Read every value below as a machine-learned estimate of what the stated method would give, not as a calculation or measurement. Some random noise has been added.

In the case of a pair made of a niobium atom occupying a copper lattice site and a cobalt atom occupying a copper lattice site in cuprite (Cu$_2$O), the pairing energy for neutral pair from neutral constituents (positive = bound) from estimated HSE06 is 2.3 eV.
For the Tl/SiGe(110) heterointerface hosting interstitial Ti (remark: an idealized interface), the estimated r²SCAN bulk-to-interface segregation energy is -1.3 eV.
Estimated r²SCAN puts the bulk-to-interface segregation energy for a single Ag interstitial sitting between the ScIr film and the Si(111) surface (remark: an idealized interface) at -2.1 eV.
Result for one vanadium atom in an interstitial position in the interfacial region of a-Zr0.9Al0.1O1.95/Si(100) (remark: an idealized interface; a learned potential made the glass), estimated r²SCAN level, segregation energy (final minus initial energy as the dopant leaves the semiconductor interior for the best interface site): -0.2 eV.
The segregation energy (negative when the best interface site is more stable than a site inside the semiconductor) that estimated r²SCAN assigns to a substitutional Te atom at the interface of Si(100) with an overlayer of Ni (fcc) (remark: an idealized interface) is -2.5 eV.
Result for NiAl(110)/Y-ended YB2(11-21) with 9.1e14 atoms/cm² of Zr between film and substrate (remark: this method has passed no lab check, and failed one on pairs that react), estimated r2SCAN+rVV10 level, work of separation (relaxed, with the impurity staying on whichever surface gives the lower energy): 3.0 J/m^2.
For Zr at an interstitial site at the Ge(110) face beneath a layer of Ni3Ge (Cu3Au type) (remark: an idealized interface), the estimated r²SCAN segregation energy is -2.9 eV.
